Estimates from a network trained on simulations for real and hypothetical materials

ML-r2SCAN+rVV10 predicts that Cd2OS (P4mm) has an energy of zero-point lattice vibrations of 38 meV atom⁻¹. ML-r2SCAN+rVV10 gives Sn4GeTe4Se (R3m) an energy of zero-point lattice vibrations of 16 meV atom⁻¹.